Please note that all values here are machine-learned estimates of the indicated method's results, not actual calculations or measurements. Some random noise has been added.

The entry for cuprite-type Cu2O(111) coated with CuAu(101), with Cl at a dose of 8.6e14 cm^-2 at the boundary (remark: not checked against measurements) records the ML-r2SCAN relaxed separation energy per unit area as about 0.58 J/m².
Note on Sc substituting for Zn and the Al interstitial side by side in ZnS (F-43m) (remark: all defects neutral): pair binding energy with ML-HSE06 is 0.6 eV.
Turning to Mo substituting for Ge and a single Te atom replacing O in adjacent positions in the quartz-type GeO2 lattice, the ML-HSE06 defect-pair binding energy (all species neutral, positive for attraction) amounts to 0.66 eV.
[ML-HSE06] The total binding energy (neutral cluster relative to all its separate neutral parts, positive if bound) for a vacancy decorated with two Sb and two Be on adjacent substitutional sites in Si (Fd-3m) is about 6.8 eV.
The pair binding energy that ML-HSE06 assigns to an extra Na atom between lattice sites next to the B_i defect in GeO2 (P3121) (remark: all defects neutral) is about 1.2 eV.
Note on the defect in germanium made by adding the Ni_i defect to a complex of one vacancy and four Te on adjoining lattice sites (remark: all defects neutral): incremental interstitial binding energy with ML-HSE06 is about 1.3 eV.
The entry for a single F interstitial placed at the Ta3Sn-on-Si(110) interface (remark: an idealized interface) records the ML-r2SCAN interface segregation energy (referenced to the dopant inside the semiconductor, negative if the best interface site attracts it) as about -1.1 eV.
In the case of interstitial Na added to a dopant-vacancy complex of composition N2V in Ge, the interstitial binding energy (relative to the existing neutral cluster and a distant neutral interstitial, positive if bound) from ML-HSE06 is about 3.56 eV.
Within ML-HSE06, the trapping energy (energy released when the neutral cluster binds one more neutral interstitial) for the complex formed when one Co atom in an interstitial position joins a single N3V defect in silicon comes to 1.36 eV.
For the attachment energy (one extra neutral interstitial joining a neutral cluster, positive if bound) for a vacant site bordered by three Al in substitutional positions in germanium with the Li interstitial attached, the ML-HSE06 value is 1.5 eV.
Here the neutral complex binding energy for interstitial W adjacent to the Ta interstitial in bixbyite Sc2O3 is given by ML-HSE06 as 0.13 eV.
Property: segregation energy (minimum dopant energy over interface sites minus its energy within the semiconductor); system: a single P atom replacing Si at the buried interface of YRh-covered Si(111) (remark: an idealized interface); ML-r2SCAN value: -0.74 eV.
For the Pd(111)/SrSnO3(001) (orthorhombic perovskite structure) junction incorporating an amount of S equivalent to 1/4 ML (remark: this method failed a lab check: a work of adhesion's change between two substrates), the ML-r2SCAN+rVV10 relaxed work of separation (cost per unit area of detaching the film, with the impurity on the more favourable face) is 0.85 J/m2.
